These calculated values have been blurred a little, so none is exact.

We report the approximate HSE06 migration barrier (in all three dimensions) for vacancy-assisted diffusion of substitutional Sc on Zn sites in ZnSe (zinc selenide) (1- charge state) as about 1.74 eV.
The approximate r²SCAN+rVV10 with HSE06 band edges value of the hole barrier from the lower sheet into the upper for a vertical BiClTe/In2Se3-oct heterostructure of monolayers (remark: this method failed a lab check: barrier for holes) is about -0.78 eV.
Evaluating the unrelaxed work of separation for a-HfO2 with a crystalline Mo3Ta metal gate, with 2 O/nm² at the interface (remark: a learned potential made the glass) with approximate r2SCAN gives about 2.8 J/m².
Within the approximate r²SCAN with HSE06 band edges approximation, the electron barrier for Na/AlN(0001) (remark: this method failed its lab check) takes the value about 1.4 eV.
For Cl on Se's site next to interstitial H in zinc-blende ZnSe (F-43m), the binding energy (positive if they attract) (between neutral defects) expected from approximate HSE06 is about 2.18 eV.
Within approximate r2SCAN, the migration barrier (along [0 1 1]) for Ag migration by the vacancy mechanism in TiSi2 (Fddd, C54, on Ti's site, paired with a vacancy of Ti) comes to 5.1 eV.
For a vertical PdS2/MoSe2 heterostructure of monolayers (remark: this method failed a lab check: barrier for holes), the hole barrier from the lower sheet into the upper at the approximate r²SCAN+rVV10 with HSE06 band edges level of theory is about 0.66 eV.
